Surrogate-model predictions

| formula | space group | case | method | migration barrier [eV] |
|---|---|---|---|---|
| Y2O3 | Ia-3 | vacancy-mediated chlorine diffusion on the oxygen sublattice, bixbyite, q = +1 | ML-HSE06 | 2.83 |
| Si2N2O | Cmc2_1 | interstitial tungsten diffusion, orthorhombic, q = 0 | ML-estimated HSE06 | 1.01 |